## Sc2C(01-11)/SrZnO2(001) Schottky contact
ML-r2SCAN+rVV10 with HSE06 band edges results
remark: this method failed a lab check
electron barrier: 0.24 eV

## Ag(111)/GaSb(111)B Schottky contact, lattice match 4
ML-r2SCAN+rVV10 with HSE06 band edges results
remark: this method failed a lab check
electron barrier: 0.59 eV

## P63/mmc Zr(10-11) on Fd-3m Ge(100)
ML-r2SCAN+rVV10 with HSE06 band edges results
remark: this method failed a lab check
electron barrier: 0.54 eV

## Er(10-10)/PtS2(0001) Schottky contact
ML-r2SCAN+rVV10 with HSE06 band edges results
remark: this method failed a lab check; 4f levels left out
electron barrier: 0.74 eV

## Mg(0001)/ZnF2(110) Schottky contact, lattice match 2
ML-r2SCAN+rVV10 with HSE06 band edges results
remark: this method failed a lab check
electron barrier: 0.72 eV

## P63/mmc Ti(0001) on Pnnm InS(100)
ML-r2SCAN+rVV10 with HSE06 band edges results
remark: this method failed a lab check
electron barrier: 0.27 eV

## Fe3Si(111)/Th3P4(100) Schottky contact
ML-r2SCAN+rVV10 with HSE06 band edges results
remark: this method failed a lab check
electron barrier: -0.18 eV

## Pt3Te4(0001)/Cu3VS4(110) Schottky contact
ML-r2SCAN+rVV10 with HSE06 band edges results
remark: this method failed a lab check
electron barrier: 1.41 eV